Estimates, from a fitted model

Columns: ML-estimated fundamental gap [electronvolts]; ML-estimated thermal conductivity k [W/mK]; ML-estimated energy of formation [eV/atom]; ML-estimated shear modulus [GPa]; ML-estimated bulk modulus [GPa]
Cu9O11 | 1.29 5.5 -0.68 37 120
GeSb4Se7 | 0.79 0.73 -0.27 21 42.7
AgCsI2 | 3.51 0.26 -1.1 5.5 13.6
RbYHgSe3 | 2.44 0.72 -1.4 17 30.8
Ba0.01Sr2.99BiN | 0.87 1.6 -1.0 38 50
K3Ga2.4Cr0.6Ge7S20 | 2.63 1.1 -0.79 14 26.6
RbBaGdS3 | 3.69 1.5 -2.2 24 40.7
LaCuTe2 | 0.87 1.1 -1.2 27 53
Rb0.8Fe1.6Te0.03Se1.97 | 0.61 1.4 -0.74 12 21.9
InP0.91Sb0.09 | 1.14 15 -0.32 32 66
NCl3O | 3.35 1.2 -0.07 4.4 7.7
Na8SiS5.4O0.6 (space group No. 33) | 3.36 1.2 -1.4 15 31.0
Ba0.95Sn0.05Nb2N6 | 1.70 6.0 -0.74 61 121
Dy4Te3Se4 | 0.97 1.6 -1.8 24 51
Zn2H2SO5Cl2 | 5.97 1.3 -1.5 18 37.9
MnTi2Se8 | 0.61 1.1 -0.8 18 31.4
Rb0.4Cs0.6TlI4 | 1.81 0.28 -0.8 4.8 10.2
Sr6Sm2Si4O17 | 6.41 1.7 -3.5 54 104
GeS0.4Se0.6 | 1.33 1.4 -0.32 21 38.4
Gd2Ga3Ag3Ge3S15 | 2.66 0.69 -0.9 22 47.7
La15Ga8N25 | 2.29 3.5 -1.3 63 126
Br0.8Cl2.2CsPb | 2.75 0.37 -1.6 8 18.6
Bi2Zr2O6.92N0.08 | 3.00 1.4 -2.5 57 120
KS2 | 2.37 1.3 -0.80 7.9 16.0
Si2SeCl6 | 4.93 1.5 -1.3 4.4 8.9
Cu2S2In | 1.46 1.9 -0.45 28 71
IrSBr (space group Pnma) | 1.51 9 -0.43 24 37.6
Cs2Ni2N12O21 | 2.88 1.5 -0.47 13 22.5
CuSi3O7 | 3.84 5.1 -2.7 41 73
ordered In2Te1.75S1.25 | 1.51 1.0 -0.55 12 23.9
K5ReO5.94S0.06 (space group No. 12) | 2.53 1.5 -1.9 19 41.1
SrAg2GeSe4 | 1.38 0.51 -0.77 15 40.6